Estimates for ideal, clean interfaces

Crystal  Functional  Remark  Ideal work of separation [J/m^2]
P42/nmc HfO2(101) on P-31m InSiTe3(0001)  ML-estimated r2SCAN+rVV10  -  0.33
Nb(110) bonded to Sn-terminated SrSnO3(010) (orthorhombic perovskite structure)  ML-estimated r2SCAN+rVV10  this method failed a lab check: a work of adhesion's change between two substrates  4.11
Pt3Ge2(001) grown on SrTiO3(100)  ML-estimated r2SCAN+rVV10  this method failed a lab check: work of separation  1.02
Ta(110) grown on MgB2(10-10)  ML-estimated r2SCAN+rVV10  -  5.62
Au(110) grown on HfSi2(010)  ML-estimated r2SCAN+rVV10  -  3.06
Zr3Te(101) grown on TmIn3(111)  ML-estimated r2SCAN+rVV10  -  2.11
Cs(100) grown on Ba2ZnN2(101)  ML-estimated r2SCAN+rVV10  this method failed a lab check: work of separation  0.51
Zr(0001) on ZnF2(110) (rutile structure)  ML-estimated r2SCAN+rVV10  this method failed a lab check: a work of adhesion's change between two substrates  1.8
TbMg(100) grown on Zr3Te(100)  ML-estimated r2SCAN+rVV10  -  2.38
Ir3Si4(100) grown on MoB2(01-12)  ML-estimated r2SCAN+rVV10  -  3.67
Nb(110) grown on CaZrO3(100)  ML-estimated r2SCAN+rVV10  this method failed a lab check: work of separation  2.14
CoGa(111) grown on Ho(0001)  ML-estimated r2SCAN+rVV10  -  4.1
Na(100) grown on hexagonal MoTe2(0001)  ML-estimated r2SCAN+rVV10  this method failed a lab check: work of separation  0.56
Sn(100) bonded to Sr-terminated SrZrO3(010) (orthorhombic perovskite structure)  ML-estimated r2SCAN+rVV10  this method failed a lab check: a work of adhesion's change between two substrates  0.73
Nb3Sn(100) grown on BaMoO3(110)  ML-estimated r2SCAN+rVV10  -  2.12
Fm-3m LaS(100) on P6/mmm MgB2(10-10)  ML-estimated r2SCAN+rVV10  -  2.1
ScPdSb(110) grown on hexagonal BN(0001)  ML-estimated r2SCAN+rVV10  -  0.38
Ti5Si4(100) grown on CoGa3(100)  ML-estimated r2SCAN+rVV10  -  3.43
CuS(0001) grown on Zr3O(0001)  ML-estimated r2SCAN+rVV10  -  4.78
RbGeI3(100) grown on AcOCl(001)  ML-estimated r2SCAN+rVV10  -  0.28
Ia-3 In2O3(100) on I23 Bi12SiO20(100)  ML-estimated r2SCAN+rVV10  -  1.41
Re(0001) bonded to Si3N4(0001) (α-silicon nitride structure)  ML-estimated r2SCAN+rVV10  this method failed its lab check  2.57
Bi2TeO6(010) grown on CaMoO4(001)  ML-estimated r2SCAN+rVV10  -  1.13
Fm-3m Rh(100) on P63/m Si3N4(10-10)  ML-estimated r2SCAN+rVV10  this method failed a lab check: work of separation  3.06
Au(110) grown on Al(111)  ML-estimated r2SCAN+rVV10  -  2.63
Ta3B2(110) grown on RuTe2(111)  ML-estimated r2SCAN+rVV10  this method failed a lab check: work of separation  3.12
TiSi(210) grown on TbVO4(110)  ML-estimated r2SCAN+rVV10  this method failed a lab check: work of separation  1.21
Fddd TiSi2(001) on P6222 NbGe2(0001)  ML-estimated r2SCAN+rVV10  -  4.33
PtSe2(0001) grown on KPrS2(0001)  ML-estimated r2SCAN+rVV10  this method failed a lab check: work of separation  0.3
ThTe(110) grown on Pt3Si(11-1)  ML-estimated r2SCAN+rVV10  -  2.93
hexagonal C(0001) grown on Zr3O(0001)  ML-estimated r2SCAN+rVV10  -  1.51
V3B4(001) grown on CrN(100)  ML-estimated r2SCAN+rVV10  this method failed a lab check: work of separation  4.42